Estimates from a network trained on simulations for known or invented materials (not first-principles results).

When ZnTe(001) contacted by AuGa2 is calculated with ML-r2SCAN, the interface energy is 0.6 J m⁻².
We ran ML-r2SCAN on CdTe(001) contacted by MoP and found that its interface energy is 1.4 J m⁻².